Properties predicted by machine learning for materials that may not exist (not simulated directly)

With ML-DFT (r2SCAN), we obtain for a neutral vacant O site (Va_O) in VAsO4 (space group #2) (O-rich chemical potentials) an energy of formation of 2.35 eV.